ML estimates for real and hypothetical materials

crystal	space group	method	plasma frequency along the direction where it is lowest [eV]
CaPtGaV	Amm2, orthorhombic	ML-DFT (r2SCAN)	1.79
BaPd6Ga12	R-3m, rhombohedral	ML-DFT (r2SCAN)	2.57
BaNiIn	Pnma	ML-DFT (r2SCAN)	2.13
dinickel silicide	C2/m, monoclinic	ML-DFT (r2SCAN)	3.62
Nb3Mn8Ir	P3m1, trigonal	ML-DFT (r2SCAN)	0.91
ThCu5Ga2	Immm, orthorhombic	ML-DFT (r2SCAN)	4.40
La6Bi2Se3Te	Cm, monoclinic	ML-r²SCAN+rVV10	2.56
InSn3Ge	C2/m, monoclinic	ML-DFT (r2SCAN)	2.41
TiPd2	P-1, triclinic	ML-DFT (r2SCAN)	2.69
Nb2TiFe2	P4/mbm, tetragonal	ML-DFT (r2SCAN)	2.63
MgBi2	C2/m, monoclinic	ML-r²SCAN+rVV10	3.48
Li2Al3Si6Ru6O	P-42m, tetragonal	ML-DFT (r2SCAN)	1.24
Hf6Sc4Ni3Sb8	Cmcm, orthorhombic	ML-DFT (r2SCAN)	1.48
Mg3HgBi2Sb6	I4122, tetragonal	ML-r²SCAN+rVV10	1.31
Ga3TiZn8	R3m, rhombohedral	ML-DFT (r2SCAN)	3.59
SrPdCuSb2	P4/nmm, tetragonal	ML-DFT (r2SCAN)	2.81
Nd5TeSr4	C2/m	ML-r²SCAN+rVV10	1.19
La3Ag4Rh12Au2	C2, monoclinic	ML-DFT (r2SCAN)	2.01
Sc6SbAs2Sn3	C2/m	ML-DFT (r2SCAN)	2.44
Sc2RhMg8	P4/mmm, tetragonal	ML-DFT (r2SCAN)	3.72
In3Sn2	R-3m	ML-DFT (r2SCAN)	8.87
La2Cu5Zn5	Pmmm	ML-DFT (r2SCAN)	4.14
Hf2ZnAl	P4/nmm	ML-DFT (r2SCAN)	2.89
Y4Mn2AlBi2B3	C2/m	ML-r²SCAN+rVV10	1.23